Surrogate-model predictions

The C_i–Be_Al center in AlN (aluminum nitride) was studied in ML-HSE, where its complex binding energy (neutral defects, > 0 is attractive) equals 3.34 eV.
Cl on O's site next to P on Zn's site in wurtzite ZnO [P63mc] was studied in ML-HSE, where its complex binding energy ((Cl_O-P_Zn)^{••••} formed from Cl_O^{•} + P_Zn^{•••}, > 0 is attractive) equals -1.72 eV.
Within surrogate HSE, Al on Hf's site next to interstitial Li in HfZrO4 [Pc] (an ordered alloy) is found to have a complex binding energy (Fermi level at the host's own trapped hole's level, > 0 is attractive) of 0.43 eV.
Within estimated HSE, the C_i–P_N center in GaN (gallium(III) nitride) is found to have a complex binding energy ((P_N-C_i)^{•} formed from P_N^{×} + C_i^{•}, > 0 is attractive) of 0.43 eV.